ML-DFT-r2SCAN predicts that V$_{Sr}^{×}$ in strontium titanium telluride Sr$_3$Ti$_2$Te$_7$ (space group I4/mmm, tetragonal) (Sr-rich) has a formation energy of 4.3 eV.